Calculated results with some random noise added

crystal & symmetry & system & method & remark & result \\
\hline
2H-AlN & - & complex of Be on the Al sublattice and substitutional Si on the Al site at nearest-neighbour separation & approximate HSE06 & - & complex binding energy with E_F at the valence band's top 0.25 eV \\
wurtzite GaN & - & nearest-neighbor pair of a Li atom at an interstitial site and a Mg atom occupying a Ga site & approximate HSE06 & - & fixed-charge binding energy (q = 0) 0.42 eV \\
monoclinic HfO2 & - & empty O lattice site with a vacancy left by a missing Hf atom as its nearest neighbour & approximate HSE06 & the host may rearrange around v_Hf–v_O(+1); the host may rearrange around v_Hf–v_O(0) & energy of the +1/0 transition above the valence band top 0.92 eV \\
zircon, ZrSiO4 & - & +1 state of diffusing Ag interstitials & approximate r2SCAN & - & diffusion barrier (along [0 0 1]) 0.03 eV \\
β-Si3N4 & - & Al on Si's site next to Hf on Si's site & approximate HSE06 & - & neutral binding energy 0.09 eV \\
HfZrO4 & Pc & carbon in place of one oxygen atom next to magnesium replacing a hafnium atom, an ordered alloy & approximate HSE06 & the host may rearrange around C_O(+4) & binding energy for E_F pinned at mid-gap 2.87 eV \\
Rh & Fm-3m & diffusing He interstitials, fcc & approximate r2SCAN & - & long-range migration barrier (in all three dimensions) 0.08 eV \\
crystalline InGaZnO4, with Ga and Zn ordered in rows & - & Si substituting for Ga next to a vacant O site & approximate HSE06 & - & binding energy in the neutral charge state 0.22 eV \\
HfSiO4 & I41/amd & fluorine atom occupying an oxygen site next to a hydrogen atom at an interstitial site & approximate HSE06 & - & pair binding energy (F_O(+1) + H_i(+1) → F_O–H_i(+2)) 0.22 eV \\
alpha-quartz SiO2 & P3221 & nearest-neighbor pair of a H_i interstitial and magnesium on the silicon site & approximate HSE06 & the host may rearrange around Mg_Si(0) & binding energy (positive if they attract) (between neutral defects) 5.85 eV \\
monoclinic ZrO2 & P21/c & nearest-neighbour configuration of the O monovacancy and one F atom in place of a host O atom & approximate HSE06 & - & energy of the +2/+1 transition above the valence band top 3.8 eV \\
SiC & F-43m & Ge on the Si site paired with a Si vacancy with charge 0, 3C, unpaired electrons: 2 & approximate r2SCAN & - & migration barrier (in all three dimensions) 4.59 eV \\
α-Al2O3 & - & Hf_Al substitution next to an O interstitial & approximate HSE06 & the host may rearrange around O_i(+2) & binding energy (positive if they attract) (Fermi level at the valence band's top) -0.06 eV \\
diamond & - & Ge_C substitutional defect as a nearest neighbour of one S atom in place of a host C atom & approximate HSE06 & - & energy of the +1/0 transition above the valence band top 3.25 eV \\
rutile SnO2 & - & Zn substituting for Sn paired with one Sb atom in place of a host Sn atom at nearest-neighbour distance & approximate HSE06 & - & location of ε(+1/0) above the valence band edge 0.56 eV \\
diamond cubic Si & Fd-3m & Ge on Si's site next to interstitial Cl & approximate HSE06 & - & pair binding energy at total charge 0 -0.17 eV \\
2H-MoS2 & P63/mmc & W_Mo-V_Mo pair & approximate HSE06 & - & 0/-1 thermodynamic level (from VBM) 0.51 eV \\
zinc-blende InP & - & Si on In's site next to interstitial H & approximate HSE06 & - & binding energy (positive if they attract) (between neutral defects) 1.26 eV \\
ZnSe & F-43m & S migration by the interstitial mechanism, zinc-blende, charge 0 & approximate r2SCAN & - & hopping barrier for long-range diffusion (in all three dimensions) 0.09 eV \\
bixbyite Y2O3 & - & zirconium in place of one yttrium atom beside a Zr_Y substitution & approximate HSE06 & - & neutral complex dissociation energy 0.18 eV \\
SiGe & F-43m & S migration by the interstitial mechanism, ordered zinc-blende, charge 0 & approximate r2SCAN & The program warned of excitonic_instability at the lowest form or on the highest hop, so an electronic state may not be the lowest; At the highest saddle the closed shell isn't the lowest electronic state & diffusion barrier (in all three dimensions) 1.21 eV \\
Si2N2O & Cmc21 & nearest-neighbor pair of substitutional P on the Si sublattice and C at a N site & approximate HSE06 & - & binding energy in the neutral charge state 4.24 eV \\
β-Ga2O3 & - & Ca on Ga's site next to In on Ga's site & approximate HSE06 & - & binding energy (positive if they attract) (Ca_Ga(0) + In_Ga(0) → Ca_Ga–In_Ga(0)) 0.06 eV \\
cubic BN & - & C on B's site next to C on B's site & approximate HSE06 & some electrons of C_B–C_B(-4) may be the host's own; C_B–C_B(-4) may not be converged & reaction energy gain for C_B(-1) + C_B(-1) + 2 e⁻ → C_B–C_B(-4) 1.39 eV \\
rutile TiO2 & P42/mnm & vacant O site beside an O vacancy & approximate HSE06 & sensitive to the host's soft mode & binding energy for all-neutral constituents -0.13 eV \\
bixbyite In2O3 & Ia-3 & extra, interstitial F atom paired with a H interstitial & approximate HSE06 & F_i can rearrange into a lower defect & association energy for F_i(-1) + H_i(+1) → F_i–H_i(0) 0.91 eV \\
GaSb & F-43m & interstitial Mn atoms with charge +2, zinc-blende, unpaired electrons: 5 & approximate r2SCAN & - & long-range migration barrier (in all three dimensions) 0.56 eV \\